MgAl$_{2}$SiO$_{6}$ [C2, no. 5] / ML-r2SCANh / ε(0): 8.2
RaFeCr$_{2}$O$_{8}$ [C2/m, no. 12] / ML-r2SCAN+U and HSE06 / ε(0): 10.6
Ca3MoO6 [R-3] / ML-HSE06 hybrid DFT / ε(0): 15.0
Sm$_{3}$AgSiTe$_{7}$ [P6$_{3}$, no. 173] / ML-r2SCAN meta-GGA / ε(0): 17.8
yttrium borate (YBO$_{3}$) [Cmcm, no. 63] / ML-r2SCAN meta-GGA / ε(0): 11.5
RhY2Rb2KO6 [C2/c] / ML-r2SCAN meta-GGA / ε(0): 12.3
Mg$_{2}$SiSe$_{4}$ [I$\bar{4}$, no. 82] / ML-r2SCANh / ε(0): 7.5
Rb$_{2}$Be$_{7}$In$_{28}$P$_{28}$RhS$_{9}$ [Pc, no. 7] / ML-r2SCAN and r2SCAN+rVV10 / ε(0): 13.1
C$_{23}$H$_{27}$BrO$_{4}$ [P1, no. 1] / ML-r2SCAN meta-GGA / ε(0): 3.68
Na$_{10}$Cd$_{3}$Ag$_{2}$F$_{18}$ [Immm, no. 71] / ML-r2SCAN+U and HSE06 / ε(0): 6.6
Cs$_{2}$Al(H$_{2}$P$_{2}$O$_{7}$)$_{2}$·2H$_{2}$O [P$\bar{1}$, no. 2] / ML-r2SCAN meta-GGA / ε(0): 5.43
KZrO$_{4}$·3H$_{2}$O [P6$_{3}$mc, no. 186] / ML-r2SCAN and r2SCAN+rVV10 / ε(0): 8.4
LaCuF$_{6}$ [R$\bar{3}$, no. 148] / ML-r2SCAN meta-GGA / ε(0): 9.4
RbTlZnF6 [Pnma] / ML-PBE0 / ε(0): 8.4
Mg$_{3}$MoN$_{4}$ [Pmn2$_{1}$, no. 31] / ML-r2SCANh / ε(0): 9.2
rubidium pertechnetate (RbTcO$_{4}$) [Cmcm, no. 63] / ML-r2SCANh / ε(0): 4.84
CaO$_{3}$ [P$\bar{4}$2$_{1}$m, no. 113] / ML-r2SCAN and r2SCAN+rVV10 / ε(0): 12.0
Ba2MoF7 [P1] / ML-r2SCAN+U and HSE06 / ε(0): 9.3
KSr$_{3}$NbO$_{6}$ [R$\bar{3}$c, no. 167] / ML-r2SCAN meta-GGA / ε(0): 17.0
AgSO$_{4}$·H$_{2}$O [C2/c, no. 15] / ML-r2SCAN+U and HSE06 / ε(0): 7.5
YHf$_{5}$Zr$_{9}$O$_{29}$Cl [P1, no. 1] / ML-PBE0 / ε(0): 20.9
NaZrSi2O7 [I4/m] / ML-r2SCAN+U and HSE06 / ε(0): 9.2
K2PbF4 [Pbam] / ML-PBE0 / ε(0): 9.7
MgGa2O4 [P21/c] / ML-r2SCANh / ε(0): 8.5
bismuth indate (BiInO$_{3}$) [Pnma, no. 62] / ML-r2SCAN meta-GGA / ε(0): 52.4
NiCuV$_{4}$O$_{12}$ [P1, no. 1] / ML-r2SCAN+U and HSE06 / ε(0): 10.3
SrLaMnSnO$_{6}$ [P1, no. 1] / ML-r2SCAN+U and HSE06 / ε(0): 19.5
Tl$_{2}$AgNbS$_{4}$ [Fddd, no. 70] / ML-r2SCAN and r2SCAN+rVV10 / ε(0): 16.7
Ga$_{2}$SnHgSe$_{4}$S$_{2}$ [P1, no. 1] / ML-r2SCANh / ε(0): 11.3
Co$_{2}$Pt$_{3}$S$_{8}$ [Pbam, no. 55] / ML-r2SCAN meta-GGA / ε(0): 15.4
Li$_{6}$Ca$_{6}$Mg$_{5}$Ni$_{3}$O$_{20}$ [P2/c, no. 13] / ML-r2SCAN+U, with HSE06's ε∞ / ε(0): 14.8
calcium ruthenium trioxide (CaRuO$_{3}$) [R3c, no. 161] / ML-r2SCANh / ε(0): 25.9